formula, symmetry, system, theory, remark, result
RbVO2(SO4)·3H2O, "P2_1, monoclinic", "oxygen vacancy (Vac(O)), in the growth that favours it most", ML-r²SCAN with HSE06 band edges, further charges may be stable, formation energy with Fermi level in mid gap 0.45 eV
BaTiO3 (BTO), "P4mm, tetragonal", phosphorus atom occupying an oxygen lattice site (P(O)), "an ML model of the study of a defect (r²SCAN, against HSE06's band edges)", further charges may be stable, "defect's formation energy in mid-gap, under the growth that favours it 2.20 eV"
ordered Hg0.75Cd0.25Se, "Pmn2_1, orthorhombic", palladium interstitial (Pd(i)), "an ML model of the study of a defect (r²SCAN, against HSE06's band edges)", further charges may be stable, "defect's formation energy in mid-gap, under the growth that favours it 0.70 eV"
ordered Ga0.5Al0.5N, "Pmc2_1, orthorhombic", "silicon atom occupying a gallium lattice site (Si(Ga)), in the growth that favours it most", ML-r²SCAN with HSE06 band edges, further charges may be stable, formation energy with Fermi level in mid gap -0.43 eV
NiWO3F2, "Cmcm, orthorhombic", "tungsten on the nickel site (W(Ni)), in the growth that favours it most", ML-r²SCAN with HSE06 band edges, further charges may be stable, formation energy with Fermi level in mid gap -0.35 eV
Ca2Si (dicalcium silicide), "Pnma, orthorhombic", "aluminum atom occupying a silicon lattice site (Al(Si)), in the growth that favours it most", ML-r²SCAN with HSE06 band edges, further charges may be stable, formation energy with Fermi level in mid gap 0.47 eV
GaTeCl, Pnnm, "Mg on Ga's site, in the growth that favours it most", ML-r²SCAN+rVV10 with HSE06 band edges, further charges may be stable, formation energy with Fermi level in mid gap 1.51 eV
SrCdScOSe2, "P2_1/m, monoclinic", "selenium vacancy (V(Se)), in the growth that favours it most", ML-r²SCAN with HSE06 band edges, further charges may be stable, formation energy with Fermi level in mid gap 1.63 eV